compound & functional & remark & result \\
\hline
Hg$_{0.1875}$Zn$_{0.8125}$S$_{0.25}$Se$_{0.75}$/Ge heterostructure (substrate: Si(110)) & ML-HSE06 + SOC & this method failed a lab check & ΔE$_{c}$ (Ge relative to Hg$_{0.1875}$Zn$_{0.8125}$S$_{0.25}$Se$_{0.75}$) 0.1 eV \\
Cd$_{0.625}$Mg$_{0.375}$S$_{0.75}$Te$_{0.25}$/GaAs heterostructure (substrate: InP(001)) & ML-HSE06 + SOC & this method failed a lab check & ΔE$_{c}$ (GaAs relative to Cd$_{0.625}$Mg$_{0.375}$S$_{0.75}$Te$_{0.25}$) -0.2 eV \\
InP$_{0.8125}$As$_{0.1875}$/InP$_{0.1875}$As$_{0.8125}$ heterostructure (substrate: InP(001)) & ML-HSE06 + SOC & this method failed a lab check & ΔE$_{c}$ (InAs$_{0.8125}$P$_{0.1875}$ relative to InAs$_{0.1875}$P$_{0.8125}$) -0.3 eV \\
Ga$_{0.5}$In$_{0.5}$As/Al$_{0.5}$In$_{0.5}$As heterostructure (substrate: In$_{0.625}$Al$_{0.375}$As(001)) & ML-HSE06 + SOC & this method failed a lab check & ΔE$_{c}$ (In$_{0.5}$Al$_{0.5}$As relative to In$_{0.5}$Ga$_{0.5}$As) 0.5 eV \\
GaN/Al$_{0.8125}$In$_{0.1875}$N heterostructure (substrate: ZnO(10−10)) & ML-HSE06 + SOC & this method failed a lab check & ΔE$_{c}$ (In$_{0.1875}$Al$_{0.8125}$N relative to GaN) 0.3 eV \\
Ga$_{0.8125}$Al$_{0.1875}$Sb/In$_{0.375}$Ga$_{0.625}$As$_{0.9375}$P$_{0.0625}$ heterostructure (substrate: InP(001)) & ML-HSE06 + SOC & this method failed a lab check & ΔE$_{c}$ (In$_{0.375}$Ga$_{0.625}$As$_{0.9375}$P$_{0.0625}$ relative to Al$_{0.1875}$Ga$_{0.8125}$Sb) -0.8 eV \\
Ga$_{0.4375}$Al$_{0.5625}$P/InP$_{0.3125}$As$_{0.6875}$ heterostructure (substrate: InP(001)) & ML-HSE06 + SOC & this method failed a lab check & ΔE$_{c}$ (InAs$_{0.6875}$P$_{0.3125}$ relative to Al$_{0.5625}$Ga$_{0.4375}$P) -0.4 eV \\
ZnS$_{0.25}$Se$_{0.25}$Te$_{0.5}$/Al$_{0.9375}$In$_{0.0625}$As heterostructure (substrate: Zn$_{0.125}$Cd$_{0.875}$S(001)) & ML-HSE06 + SOC & this method failed a lab check & ΔE$_{c}$ (In$_{0.0625}$Al$_{0.9375}$As relative to ZnS$_{0.25}$Se$_{0.25}$Te$_{0.5}$) -0.1 eV \\
Ga$_{0.875}$In$_{0.125}$N/Zn$_{0.8125}$Mg$_{0.1875}$O heterostructure (substrate: ZnO(10−10)) & ML-HSE06 + SOC & this method failed a lab check & ΔE$_{c}$ (Mg$_{0.1875}$Zn$_{0.8125}$O relative to In$_{0.125}$Ga$_{0.875}$N) 0.2 eV \\
ZnS0.3125Se0.1875Te0.5/GaAs0.5P0.5 on In0.1875Al0.8125P(001) & ML-HSE06 + SOC & this method failed a lab check & ΔE$_{c}$ (GaAs$_{0.5}$P$_{0.5}$ relative to ZnS$_{0.3125}$Se$_{0.1875}$Te$_{0.5}$) 0.0 eV \\
Zn0.5Cd0.5Se/CdS0.8125Se0.0625Te0.125 on InP(001) & ML-HSE06 + SOC & this method failed a lab check & ΔE$_{c}$ (CdS$_{0.8125}$Se$_{0.0625}$Te$_{0.125}$ relative to Zn$_{0.5}$Cd$_{0.5}$Se) -0.2 eV \\
In0.375Al0.625As/Al0.5Ga0.5As0.4375Sb0.5625 on InP(001) & ML-HSE06 + SOC & this method failed a lab check & ΔE$_{c}$ (Al$_{0.5}$Ga$_{0.5}$As$_{0.4375}$Sb$_{0.5625}$ relative to In$_{0.375}$Al$_{0.625}$As) 0.3 eV \\